| Crystal | Space group | Theory | Electron density of states mass [m_e] |
|---|---|---|---|
| Rb₂Fe₅P₃Pt₄O₂₄ | P1̄ | ML-r2SCAN+U | 9.0 |
| NaIn(TeO₃)₂ | Pnma | ML-r²SCAN | 1.99 |
| Cs₂TlMoCl₆ | Fm3̄m | ML-r2SCAN+U+rVV10 | 3.6 |
| C₈H₂₀F₄O₄Te | P2₁ | ML-r2SCAN+rVV10 | 9.7 |
| BaFe₃Ge₃Te₃As₂ | P1̄ | ML-r²SCAN | 2.23 |
| CaAg₂HfF₈ | Pmmm | ML-r²SCAN | 0.58 |
| Ca₂O₂(MoO₃) | P2₁ | ML-r²SCAN | 10.8 |
| Li3CuSb6H10N8Cl10 | C2/m | ML-r2SCAN+rVV10 | 1.35 |